Output of a DFT surrogate.

[ML-r²SCAN] triclinic MgCaGe2S4 (P-1, triclinic) (remark: without LO-TO splitting): highest zone-center phonon frequency = 340 cm-1
[ML-r²SCAN+rVV10] rhombohedral ordered Mg0.5Zn0.5Se (R3m, rhombohedral), at 300 K: isotopically pure lattice thermal conductivity = 14.4 W/(m K)
[ML-r²SCAN] Pd2Pt8Ga (C2/m): bulk modulus = 242 GPa
[ML-r²SCAN] Sc8FeGa2 (C2/m): plasma frequency = 1.42 eV
[ML-r²SCAN with HSE06 band edges] ErGa2 on AlGaN2(000-1) (remark: this method failed a lab check; 4f levels left out): electron barrier = 1.81 eV
[ML-r²SCAN] orthorhombic Cu2Co2ScSe2O3 (Amm2, orthorhombic), temperature: 300: mean lattice thermal conductivity with one isotope of each element at 300 K by the Boltzmann equation in r2SCAN = 2.64 W/(m K)
[ML-r²SCAN with HSE06's shift] non-crystalline Si41As31Te28 (remark: a learned potential made the glass; this method failed a lab check): estimated Tauc gap = 1.05 eV
[ML-r²SCAN] Pd5As3 (Pmmm): plasma energy in r2SCAN = 4.09 eV
[ML-r²SCAN+U] Zn4Cd9O13 (R3m): mean electron effective mass = 0.133 m_e
[ML-r²SCAN] ZrNbO4 (I41md): plasma frequency = 1.69 eV
[ML-r²SCAN] triclinic UCuO2Cl4 (P-1, triclinic), at 300 K: isotopically pure lattice thermal conductivity = 1.42 W/(m K)
[ML-r²SCAN] cubic Sn2CoCe (Fm-3m, cubic): plasma frequency = 2.25 eV